ML-r2SCAN gives Na4RuH6 in No. 23 an effective mass (holes) of 20.8 m0.
ML-r2SCAN predicts that Zr7Mo16SiO64 in C2/m has an effective mass (holes) of 15.4 m0.